Crystal  Method  Remark  Result
GaAs0.875P0.125/In0.0625Al0.6875Ga0.25Sb on GaAs(001)  ML-HSE06 with spin–orbit coupling  this method failed a lab check  VBO (GaAs0.875P0.125 − In0.0625Al0.6875Ga0.25Sb) -0.91 eV
InP–In0.5Al0.5As0.6875Sb0.3125 heterointerface (substrate: InP(001))  ML-HSE06 with spin–orbit coupling  this method failed a lab check  VBO (InP − In0.5Al0.5As0.6875Sb0.3125) -0.64 eV